Calculated results with some random noise added

4H-SiC, Ga on Si's site next to interstitial O by approximate HSE06 → fixed-charge binding energy for Ga_Si(-1) + O_i(0) → Ga_Si–O_i(-1) -0.48 eV
hexagonal La2O3, nearest-neighbor pair of an Y_La substitution and germanium on the lanthanum site by approximate HSE06 → E_B (neutral) -0.55 eV
Al2O3, +1 state of interstitial Au atoms, θ-phase by approximate r2SCAN → migration energy (along [0 1 0]) 0.24 eV
β-Si3N4, C substituting for Si next to Ge on the Si site by approximate HSE06 (remark: the host may rearrange around C_Si–Ge_Si(-4); some electrons of C_Si–Ge_Si(-4) may be the host's own; C_Si–Ge_Si(-4) may not be converged) → transition level above valence band (-2/-4) 4.86 eV
beta-Ga2O3 (space group C2/m), Mg_Ga-V_Ga pair by approximate HSE06 (remark: Mg_Ga–v_Ga(+2) can rearrange into a lower defect; the host may rearrange around Mg_Ga–v_Ga(+2); Mg_Ga–v_Ga(+1) can rearrange into a lower defect; the host may rearrange around Mg_Ga–v_Ga(+1); Mg_Ga–v_Ga can rearrange into a lower defect) → ε(+2/+1) referenced to the valence band edge 0.72 eV
diamond (C), Al substituting for C next to Sn on the C site by approximate HSE06 → transition level above valence band (0/-1) 3.37 eV
TaC, Ru_Ta with a neighbouring V_Ta, rock-salt by approximate r2SCAN (remark: The lowest form has the vacancy as far from the guest as the definition allows, so they may repel, and be kept together only by the definition) → diffusion barrier (in all three dimensions) 4.71 eV
rutile GeO2, Al_Ge-Ga_Ge pair by approximate HSE06 → association energy for Al_Ge(-1) + Ga_Ge(-1) → Al_Ge–Ga_Ge(-2) -0.39 eV
HfO2 (space group Pca21), C at an O site by approximate HSE06 → position of the +3/+2 level above the VBM 2.4 eV
monoclinic ZrO2, complex of one Ga atom in place of a host Zr atom and substitutional C on the O site at nearest-neighbour separation by approximate HSE06 → (+3/+2) level measured from the valence band maximum 3.08 eV
α-quartz SiO2 (space group P3221), Mg_Si-Sn_Si complex by approximate HSE06 → complex binding energy for total charge -2 -0.2 eV
wurtzite GaN, nearest-neighbour configuration of Mn substituting for Ga and P on the N sublattice by approximate HSE06 → pair binding energy at total charge +1 0.97 eV
wurtzite ZnO, Ag-on-Zn substitution directly beside S at a site normally held by O by approximate HSE06 → transition level above valence band (0/-1) 1.59 eV
MoS2 (space group P63/mmc), As_i^0, bulk 2H, unpaired electrons: 1 by approximate r2SCAN (remark: r2SCAN's barrier changed by -0.16 eV from the smaller supercell to the larger, so it may not be converged in the cell's size; By r2SCAN's final energies the form with 3 unpaired electrons is 0.04 eV lower, but its own barrier failed a test) → migration barrier (within the (0 0 1) plane) 0.47 eV
Ni (space group Fm-3m), Zr on the Ni site paired with a Ni vacancy, fcc by approximate r2SCAN → activation energy for migration (in all three dimensions) 1.88 eV
wurtzite AlN, Hf_Al-V_Al pair by approximate HSE06 → +2/+1 level relative to the VBM 0.8 eV
bixbyite In2O3 (space group Ia-3), nearest-neighbour pair of C on the O sublattice and W at a site normally held by In by approximate HSE06 (remark: C_O–W_In(+5) has rearranged away from the named sites; the host may rearrange around C_O–W_In(+5); C_O–W_In(+5) may not be converged; a level of C_O–W_In may be missing) → +5/+3 ionization level above the VBM 0.69 eV
silicon, Bi on the Si sublattice paired with interstitial Cl at nearest-neighbour distance by approximate HSE06 → Fermi-level-dependent binding energy at the conduction band's bottom 0.48 eV
rhombohedral LaAlO3, interstitial Pt atom carrying total charge 0 by approximate r2SCAN → diffusion barrier (in all three dimensions) 0.94 eV
zinc-blende SiGe (space group F-43m), nearest-neighbour pair of an extra F atom between lattice sites and B on the Si sublattice, an ordered alloy by approximate HSE06 (remark: B_Si–F_i can rearrange into a lower defect; B_Si(-1) can rearrange into a lower defect; F_i can rearrange into a lower defect) → binding energy of the pair in charge state -2 -0.48 eV
bulk hexagonal BN, V_N-H_i complex by approximate HSE06 → transition level below conduction band (+2/0) 4.55 eV
cuprite Cu2O, interstitial P atoms in the -1 charge state by approximate r2SCAN (remark: 1 of the search's elastic bands or relaxations gave no result, which could hide a lower path; In r2SCAN the search met a form with two or more host atoms on other elements' sites, 1.6 eV under the path's top; The lowest form's or the saddle's largest moves, in the smaller cell and then in HSE06, add up to over 0.8 Å, so HSE06's value is less sure) → migration barrier (in all three dimensions) 1.51 eV
hafnon, HfSiO4, B on Si's site next to a vacancy of O by approximate HSE06 → position of the 0/-1 level above the VBM 6.15 eV
wurtzite BeO, vacancy left by a missing Be atom immediately neighbouring a vacancy on the Be sublattice by approximate HSE06 (remark: v_Be–v_Be(-3) may not be converged; v_Be–v_Be can rearrange into a lower defect) → -2/-3 level relative to the VBM 3.21 eV
zinc-blende GaAs (space group F-43m), Cu atom occupying a Ga site next to Zn at a Ga site by approximate HSE06 → complex binding energy, Cu_Ga(0) + Zn_Ga(-1) → Cu_Ga–Zn_Ga(-1) 0.05 eV
Sc2O3 (space group Ia-3), migration of interstitial beryllium, bixbyite, charge +2 by approximate r2SCAN → migration enthalpy (in all three dimensions) 1.64 eV
YOF, +4 state of Ti_int, rhombohedral by approximate r2SCAN (remark: r2SCAN's barrier changed by +0.55 eV from the smaller supercell to the larger, so it may not be converged in the cell's size; In r2SCAN a form with the displaced host atom further from the guest, or the host further rearranged, lies up to 0.8 eV below the lowest compact form; In r2SCAN the search met a form with two or more host atoms on other elements' sites, 3.5 eV under the path's top; The r2SCAN search in 96 sites also met a path whose top is at only about 2.0 eV) → migration barrier (within the (0 0 1) plane) 2.54 eV
rock-salt MgO, first-neighbour pair formed by the H interstitial and Al on the Mg sublattice by approximate HSE06 → energy released by the reaction Al_Mg(+1) + H_i(+1) → Al_Mg–H_i(+2) 0.13 eV
Au (space group Fm-3m), interstitially diffusing N, fcc by approximate r2SCAN → migration barrier (in all three dimensions) 0.59 eV
InGaAs2 (space group P-4m2), interstitial Sb atom with charge +1, ordered zinc-blende by approximate r2SCAN (remark: The search reached its limit of time before it had tried every likely hop, so a lower path is likelier than usual) → energy barrier for diffusion (excluding formation) (along [1 0 0]) 1.29 eV
rutile TiO2, hydrogen interstitial by approximate HSE06 (remark: sensitive to the host's soft mode) → transition level above valence band (+1/0) 3.65 eV
Ru (space group P63/mmc), Ge migration by the vacancy mechanism, hcp, on Ru's site, paired with a vacancy of Ru by approximate r2SCAN → migration barrier (in all three dimensions) 1.5 eV